{"compound": "monolayer MoSi2N4 on TaC(100)", "method": "ML-r²SCAN+rVV10 with HSE06 band edges", "remark": "this method failed a lab check", "n-type barrier height [eV]": 0.01}
{"compound": "Bi3Al5O12", "space_group": "Ia-3d", "system": "N on O's site, in the growth that favours it most", "method": "ML-r²SCAN with HSE06 band edges", "remark": "further charges may be stable", "E_form (EF at midgap) [eV]": 2.59}
{"compound": "NaTa0.75Nb0.25O3/CaSnO3 interface on a (001) LaAl0.75Sc0.25O3 substrate", "method": "an ML model of a dielectric-dependent hybrid+SOC", "remark": "this method failed a lab check", "conduction band lineup (CaSnO3 measured from NaTa0.75Nb0.25O3) [eV]": 0.72}
{"compound": "Sc2S3", "space_group": "Cmc21", "method": "ML-hybrid DFT (HSE06)", "predicted E_gap [eV]": 2.06}
{"compound": "ZrGeSi", "space_group": "Cmcm", "method": "ML-PBEsol+SOC", "electrical resistivity at 300 K [micro-ohm cm]": 19.1}
{"compound": "Mn3NiPdRh3", "space_group": "Cmcm", "method": "ML-DFT (r2SCAN)", "predicted E_gap [eV]": 0.00}
{"compound": "aluminum calcium lanthanum boron oxynitride glass (Ca/(Al+Ca+La+B) = 0.24, La/(Al+Ca+La+B) = 0.15, B/(Al+Ca+La+B) = 0.13, N/(N+O) = 0.42)", "method": "ML-r²SCAN with HSE06's shift", "remark": "a learned potential made the glass; this method failed a lab check", "predicted optical gap E_opt from Tauc extrapolation [eV]": 4.06}
{"compound": "Al21Cr8Ga3O48", "space_group": "P321", "method": "ML-r²SCAN+U", "mh* [mₑ]": 15.2}